However they are worded, all statements below give machine-learned estimates of the named method's results, not calculations or measurements. Some random noise has been added.

What does estimated r2SCAN give for the work of separation after relaxation of α-MoB-type MoB(112) coated with Cu(001), with B at a coverage of 0.23 ML at the boundary (remark: not checked against measurements)? 3.19 J/m².
The estimated r2SCAN prediction for the work of separation of the Ru(0001)/CdF2(111) (fluorite structure) junction incorporating Cl at 1/4 monolayer coverage (remark: not checked against measurements) is 0.21 J/m2.
The estimated HSE06 prediction for the vacancy-dopant cluster binding energy (amount by which the neutral cluster lies below all its isolated neutral parts) of the vacancy-centred AsGaV cluster in Ge (Fd-3m) is 1.8 eV.
With the estimated r2SCAN functional, the relaxed interfacial work of separation for Sn(100) on TaC(001) (rock salt structure) with 0.92 ML of S trapped beneath the film (remark: not checked against measurements) works out to about 0.4 J/m².
Estimated HSE06 puts the defect-defect binding energy for the first-neighbour pair formed by substitutional P on the Hf site and a vacancy on the O sublattice in hafnon, HfSiO4 (remark: all defects neutral) at about 2.9 eV.
With the estimated HSE06 functional, the binding energy (drop in energy from two distant neutral defects to one neutral pair) for an interstitial Cu atom as a nearest neighbour of Mn occupying one Mg site in rock-salt MgO works out to 1.2 eV.
In the estimated r2SCAN description of an extra Ni atom between lattice sites at the interface that Si(001) forms with TiPdGe (relaxed from COD 8102974) (remark: an idealized interface), the interface segregation energy is about -1.1 eV.
If you need the dopant segregation energy (best interface site relative to the semiconductor interior, negative if the interface is preferred) for Sn on a host lattice site located at the SiGe(001)/Y3Si5 boundary (remark: an idealized interface), estimated r2SCAN gives -0.3 eV.
Note on a vacant site bordered by one In and one Sn in substitutional positions in Si (remark: all defects neutral): total binding energy with estimated HSE06 is 2.7 eV.
Next is the nearest-neighbour pair of P occupying one O site and vanadium occupying one Sn site in litharge-type SnO, where estimated HSE06 puts the binding energy (energy released when two neutral defects form a neutral pair) at 1.2 eV.
In the case of the In(101)/Al-ended aluminium diboride-type AlB2(0001) interface after the addition of 8.6e14 F atoms per square centimetre (remark: this method has passed no lab check, and failed one on pairs that react), the interfacial work of separation (both surfaces relaxed, impurity retained by the one that binds it more strongly) from estimated r2SCAN+rVV10 is 0.6 J/m².
In the estimated HSE06 description of Co on the Mo sublattice immediately neighbouring an added Mo atom on top of the layer in monolayer MoS2 (remark: all defects neutral), the binding energy is 3.8 eV.
Here the work of adhesion (energy per area to part the interface into relaxed surfaces, leaving the impurity where the energy is lower) for a layer of Al(001) on a substrate of NaF(110) (rock salt structure) with B at 2/3 monolayer coverage sandwiched between them (remark: not checked against measurements) is given by estimated r2SCAN as 0.7 J/m2.
The entry for a pair of adjacent defects in anatase TiO2 comprising the Ca-on-Ti substitution and an extra Mo atom between lattice sites (remark: all defects neutral) records the estimated HSE06 binding energy as 4.3 eV.
